Calculated results with some random noise added

| compound | system | theory | binding energy (positive if they attract) (Sn_Hf(0) + O_i(+1) → Sn_Hf–O_i(+1)) [eV] |
|---|---|---|---|
| baddeleyite-type HfO2 | Sn-on-Hf substitution paired with the O interstitial at nearest-neighbour distance | approximate HSE06 | 0.9 |